According to ML-r2SCAN+rVV10, La3YTe6 [P21/c] has an electron mass (along c) of 0.95 m_e.

At the ML-r2SCAN level, CdGd2O4 [Fd-3m] shows a zero point energy of 50.2 meV/atom.

At the ML-r2SCAN+U level, La2MoPbO6 [P212121] (evaluated at temperature T = 300 K) shows a lattice thermal diffusivity of 0.72 mm²/s.

At the ML-r2SCAN level, PtAuSn6 [C2] shows a longitudinal sound speed of 3.35 km/s.

At the ML-r2SCAN level, Li2MgPaTe4 [I-4m2] shows a net moment of 0.002 μB/atom.

At the ML-r2SCAN level, La3CuRu7 [Pbcn] shows an interband ε2 (5 eV) of 9.0.

According to ML-r2SCAN, Fe2BaCu9 [R-3m] has a log moment slope with log volume of 0.44.

According to ML-r2SCAN, WMn2Pd9 [P4/mmm] has a widest phonon gap of 2 cm-1.

At the ML-r2SCAN+rVV10 and r2SCAN level, Ge2H2CaO4 [P43212] shows a largest clamped film e31f of 0.037 C/m².

At the ML-r2SCAN level, AgCrTiSe4 [P2] shows an estimated least direct gap of 0.41 eV.

At the ML-r2SCAN + spin-orbit coupling level, Mg2LaSbO6 [P21/c] shows a valence spin splitting coefficient α of 0.0000 eV Å.

According to ML-r2SCAN+rVV10 shifted to the HSE06 gap, Ga2HfBr6 [C2/m] has a direct absorption at 589 nm of 0.0 per μm.